Surrogate-model predictions

According to ML-predicted r²SCAN+rVV10, a HfRu(100) (Pm$\bar{3}$m)/LaBr$_3$(11$\bar{2}$0) (P6$_3$/m) stack (remark: this method failed a lab check: work of separation) has an interfacial work of separation of 0.92 J m-2. According to ML-predicted r²SCAN+rVV10, a MoTe$_2$(001) (P2$_1$/m)/Y$_2$C(10$\bar{1}$4) (R$\bar{3}$m) stack has an interfacial work of separation of 1.41 J m-2. According to ML-predicted r²SCAN+rVV10, Pnma LaCrO3(001) on Fm-3m CaF2(110) has an interfacial work of separation of 1.13 J m-2. At the ML-predicted r²SCAN+rVV10 level, a Sc$_2$Te$_3$(001) (Fddd)/Ca$_2$Ta$_2$O$_7$(110) (Fd$\bar{3}$m) stack shows an interfacial work of separation of 0.64 J m-2.